Q: What does ML-r²SCAN+rVV10 give for an isolated Ru impurity in bismuth [R-3m, no. 166]?
A: The solution energy E_sol (elemental solute reference) is 2.42 eV.

Q: What does ML-r2SCAN give for a dilute W solute in Mo [Im-3m]?
A: The solution energy E_sol (elemental solute reference) is -0.18 eV.

Q: What does ML-r2SCAN give for an isolated Ge impurity in silver [P63/mmc, no. 194]?
A: The solution energy E_sol (elemental solute reference) is 0.40 eV.

Task: estimate the ML-r2SCAN result for an isolated Pd impurity in A15 tantalum.
Answer: solution energy E_sol (elemental solute reference) -1.00 eV